# Learned estimates of DFT results for materials that may not exist

Q: What does ML-r2SCAN give for CrFeB₃(112) [Cmcm, No. 63]?
A: The γ_surf is 2.0 J m-2.

Task: estimate the ML-r2SCAN result for Sm₂Os₂Al(001) [Immm, No. 71].
Answer: γ_surf 1.2 J m-2

Q: What does ML-r2SCAN give for Cs₂Rb₃KTa₂O₈(100) [P1, No. 1]?
A: The γ_surf is 0.3 J m-2.

Q: What does ML-r2SCAN give for Tb₂MgSiS₆(102) [I4̄, No. 82]?
A: The γ_surf is 0.6 J m-2.

Q: What does ML-r2SCAN give for Sc₄In(121) [I4/m, No. 87]?
A: The γ_surf is 1.2 J m-2.

Task: estimate the ML-r2SCAN result for Hf₄C₃(111) [P2/c, No. 13].
Answer: γ_surf 2.1 J m-2

Q: What does ML-r2SCAN+rVV10 give for tin(IV) selenide(211̄) [P2, No. 3]?
A: The γ_surf is 0.4 J m-2.

Task: estimate the ML-r2SCAN result for Sc₂Ti₂PN₃(101̄0) [P6₃/mmc, No. 194].
Answer: γ_surf 1.5 J m-2

Task: estimate the ML-r2SCAN+rVV10 result for Ba₂Cd₆In(011̄3) [P3̄m1, No. 164].
Answer: γ_surf 0.7 J m-2

Q: What does ML-r2SCAN give for the (001) surface of CuSb2As [P4mm]?
A: The γ_surf is 0.3 J m-2.

Task: estimate the ML-r2SCAN result for AlInO₄(102) [P2/c, No. 13].
Answer: γ_surf 1.2 J m-2

Task: estimate the ML-r2SCAN result for NaY₂PS₂(0001) [P3̄m1, No. 164].
Answer: γ_surf 0.6 J m-2

Task: estimate the ML-r2SCAN result for the (011) surface of CaFe2Ga [Pmma].
Answer: γ_surf 1.2 J m-2

Q: What does ML-r2SCAN give for CsHgYSe₃(130) [Cmcm, No. 63]?
A: The γ_surf is 0.3 J m-2.

Task: estimate the ML-r2SCAN+rVV10 result for Hf₂Te₃(201) [C2/m, No. 12].
Answer: γ_surf 0.4 J m-2

Task: estimate the ML-r2SCAN result for the (112) surface of Y2Cu8InGe [P-4m2].
Answer: γ_surf 1.4 J m-2

Q: What does ML-r2SCAN give for ThCo₃(101̄4) [R3̄m, No. 166]?
A: The γ_surf is 1.6 J m-2.

Task: estimate the ML-r2SCAN result for SrInFeON₂(310) [Cc, No. 9].
Answer: γ_surf 1.1 J m-2

Q: What does ML-r2SCAN give for HfPd₂Ag(114) [I4/mmm, No. 139]?
A: The γ_surf is 1.8 J m-2.

Task: estimate the ML-r2SCAN result for Lu₂PtBi₃(112̄2) [P6/mmm, No. 191].
Answer: γ_surf 0.4 J m-2

Q: What does ML-r2SCAN+rVV10 give for the (100) surface of K2BrCl5 [P21/m]?
A: The γ_surf is 0.2 J m-2.

Task: estimate the ML-r2SCAN+rVV10 result for C₉H₁₅NO₇S(010) [P1, No. 1].
Answer: γ_surf 0.2 J m-2

Task: estimate the ML-r2SCAN+rVV10 result for the (011) surface of Sc4S [Cmce].
Answer: γ_surf 1.3 J m-2

Task: estimate the ML-r2SCAN result for FeRu₄Si(111) [C2/m, No. 12].
Answer: γ_surf 2.5 J m-2

Q: What does ML-r2SCAN give for Zn₁₅PtGe₁₆O₄₈(111) [P1, No. 1]?
A: The γ_surf is 1.0 J m-2.

Q: What does ML-r2SCAN+rVV10 give for the (101) surface of RbTl3Ge8F20 [P42/nmc]?
A: The γ_surf is 0.2 J m-2.

Task: estimate the ML-r2SCAN result for NaAlSe₂(101̄) [C2/c, No. 15].
Answer: γ_surf 0.3 J m-2

Task: estimate the ML-r2SCAN result for SrHg₇Zn₈Se₈S₈(011̄5) [R3m, No. 160].
Answer: γ_surf 0.4 J m-2

Q: What does ML-r2SCAN+rVV10 give for Sc₃AsTe₃(210) [Pm3̄m, No. 221]?
A: The γ_surf is 0.7 J m-2.

Task: estimate the ML-r2SCAN result for Pr₆ZnCo₅C₄(101̄0) [P6̄2m, No. 189].
Answer: γ_surf 1.2 J m-2

Task: estimate the ML-r2SCAN+rVV10 result for Ac₄Sc₁₂SiO₄(021) [Pmm2, No. 25].
Answer: γ_surf 1.2 J m-2

Q: What does ML-r2SCAN give for barium magnesium niobate(011̄2) [P3̄m1, No. 164]?
A: The γ_surf is 1.0 J m-2.